Formula	Theory	Remark	Result
cubic LuNiSb (110)/rhombohedral RbHoS2 (10-14) heterojunction	ML-r²SCAN+rVV10 with HSE06 band edges	4f levels left out	valence-band edge of LuNiSb above that of RbHoS2 2.45 eV
orthorhombic PtF4 (010)/cubic SrTiO3 (110) heterojunction	ML-r²SCAN+rVV10 with HSE06 band edges	-	valence-band edge of PtF4 above that of SrTiO3 -0.77 eV
hexagonal CuI (0001)A/tetragonal MgF2 (110) heterojunction	ML-r²SCAN+rVV10 with HSE06 band edges	-	valence-band edge of CuI above that of MgF2 6.09 eV
γ-Bi2MoO6 (100)/cubic CdTe (110) heterojunction	ML-r²SCAN+rVV10 with HSE06 band edges	-	valence-band edge of Bi2MoO6 above that of CdTe -2.34 eV